Q: What does ML-r²SCAN with hybrid band edges give for a GaAs channel with an amorphous Si₀.₇Ta₀.₃O₁.₃₁N₀.₅₆ dielectric (remark: a learned potential made the glass; this method failed a lab check)?
A: The conduction band discontinuity (barrier for electrons) is 1.8 eV.

Q: What does ML-DFT (r2SCAN) give for La₂CuAu₃Sn₄ (space group P-4m2, #115)?
A: The formation energy is -0.6 eV atom⁻¹.

Q: What does ML-r²SCAN+rVV10 give for the (010) facet of FrPtAuS₂ (space group Cm, #8)?
A: The ionization potential is 4.1 eV.

Task: estimate the ML-r²SCAN+U+rVV10 result for K₄Cr₃Cl₁₀ (space group P4/mbm, #127).
Answer: formation energy -1.8 eV atom⁻¹

Q: What does ML-r²SCAN+rVV10 give for amorphous Fe64Ge36 oxide (remark: a learned potential made the glass)?
A: The formation energy relative to the pure elements is -1.9 eV atom⁻¹.

Q: What does ML-DFT (r2SCAN) give for Ba₂Sr₂Cu (space group P-6m2, #187)?
A: The estimated band gap Eg is 0.0 eV.

Task: estimate the ML-DFT (r2SCAN) result for KHTeO₃ (space group P-1, #2).
Answer: electron effective mass 1.2 m_e

Q: What does ML-r²SCAN+rVV10 give for Ra₂Ca₂SbAsO (space group I4mm, #107)?
A: The bulk modulus is 44 GPa.

Task: estimate the ML-DFT-PBEsol result for the (310) surface of Y4BThS4 (space group I4/m).
Answer: work function 2.6 eV

Q: What does ML-r²SCAN+U give for Rb₃PbNi₂F₉ (space group P-3m1, #164) (remark: without LO-TO splitting)?
A: The ω_max(Γ) is 466 cm⁻¹.

Task: estimate the ML-r²SCAN+rVV10 result for Ti₃MnRu₉S₁₈ (space group C2, #5).
Answer: shear modulus G 54 GPa

Q: What does ML-r²SCAN with hybrid band edges give for a GaN channel with an amorphous TaO₁.₈₂N₀.₄₅ dielectric (remark: a learned potential made the glass; this method failed a lab check)?
A: The conduction band discontinuity (barrier for electrons) is 0.8 eV.

Task: estimate the ML model of a dielectric-dependent hybrid + SOC result for the KNb₀.₂₅Sb₀.₇₅O₃–La₀.₅Y₀.₅Al₀.₂₅Sc₀.₇₅O₃ heterointerface on a (001) KTaO₃ substrate (remark: this method failed a lab check).
Answer: conduction band step from KNb₀.₂₅Sb₀.₇₅O₃ to La₀.₅Y₀.₅Al₀.₂₅Sc₀.₇₅O₃ 3.9 eV

Q: What does ML-DFT (r2SCAN) give for the Hf₃Zr–amorphous HfSiO₄ interface (remark: a learned potential made the glass)?
A: The unrelaxed work of separation is 3.0 J m-2.

Q: What does ML-HSE06 + SOC give for Si0.15625Ge0.84375/Al0.25Ga0.75As0.0625P0.9375 on AlP(001) (remark: this method failed a lab check)?
A: The valence band step from Al₀.₂₅Ga₀.₇₅As₀.₀₆₂₅P₀.₉₃₇₅ to Si₀.₁₅₆₂₅Ge₀.₈₄₃₇₅ is 1.3 eV.

Task: estimate the ML-DFT (r2SCAN) result for La3Mg2Sn (space group Cmmm).
Answer: plasma energy ħω_p 2.5 eV

Q: What does ML-hybrid DFT (HSE06) give for a Si dopant on an As site in SrMn₂As₂ (space group P-3m1, #164) (remark: further charges may be stable)?
A: The acceptor ionization energy (0/−) is 0.2 eV.

Q: What does ML-DFT (r2SCAN) give for the (131) facet of MnRu₆Si₅ (space group Cmmm, #65)?
A: The work function is 4.8 eV.

Task: estimate the ML-hybrid DFT (HSE06) result for Y₂Zn₇Bi₄S₂O₁₄ (space group P4/mmm, #123).
Answer: estimated band gap Eg 1.6 eV

Q: What does ML-DFT (r2SCAN) give for RaMg₃(P₂O₇)₂ (space group P2₁/c, #14) (T = 300 K)?
A: The lattice thermal conductivity κl in the absence of isotopic disorder is 3.0 W m⁻¹ K⁻¹.

Q: What does ML-DFT (r2SCAN) give for InGa2F9 (space group P321)?
A: The electron effective mass is 0.5 m_e.

Q: What does ML-hybrid DFT (HSE06) give for Mg₂Ni₅Pd₂F₁₈ (space group Immm, #71)?
A: The estimated band gap Eg is 3.3 eV.

Task: estimate the ML-r²SCAN+rVV10 result for the Ca₂N/monolayer arsenene contact.
Answer: unrelaxed work of separation W_sep 1.7 J m-2

Q: What does ML-DFT (r2SCAN) give for AgZnF5 (space group P-1)?
A: The hole eff. mass is 1.7 m_e.

Task: estimate the ML-DFT (r2SCAN) result for La₁₂Fe₆Cu (space group Pm-3, #200).
Answer: estimated band gap Eg 0.0 eV

Q: What does ML-r²SCAN+rVV10 give for melt-quenched amorphous Ca–Si–Al–O (19.1 at.% Ca, 11.6 at.% Si, 10.8 at.% Al and 58.5 at.% O) (remark: a learned potential made the glass)?
A: The formation energy relative to the pure elements is -3.3 eV atom⁻¹.

Task: estimate the ML-hybrid DFT (HSE06) result for the Ca self-interstitial in Ca₂TiO₄ (space group Pnma, #62) (remark: further charges may be stable).
Answer: (+/0) defect level above the top of the valence band 5.4 eV

Q: What does ML-DFT (r2SCAN) give for RaGeO₃ (space group R-3m, #166)?
A: The electron effective mass is 0.27 m_e.

Q: What does ML-hybrid DFT (HSE06) give for the (110) surface of GaSb2Cl7F3 (space group P-4) (from the bulk band edges)?
A: The ionization potential is 7.9 eV.

Task: estimate the ML-DFT (r2SCAN) result for a neutral N monovacancy in Ca₂BN (space group Cmcm, #63) (N-rich regime).
Answer: formation energy E_f 3.0 eV

Task: estimate the ML-DFT (r2SCAN) result for HfPt2Mg5 (space group I4/mmm).
Answer: formation energy -0.5 eV atom⁻¹

Task: estimate the ML-r²SCAN+U result for CoAlW2O8 (space group Ccce).
Answer: shear modulus G 109 GPa